Formula, Symmetry, Theory, Shear modulus [GPa]
Al₈BiAs₇, F-43m, ML-r2SCAN+rVV10, 42